# Learned estimates of DFT results (not simulated directly)

We ran ML-r2SCAN meta-GGA on amorphous HfO2-Al2O3-ZrO2-TiO2 (molar ratio 57.3:12.4:21.3:9) (remark: a learned potential made the glass) and found that its total dielectric constant (electronic + ionic) is 18.4.
When amorphous Sb50Se26Ga15Te9 is calculated with ML-r2SCAN meta-GGA (remark: a learned potential made the glass), the total dielectric constant (electronic + ionic) is 32.4.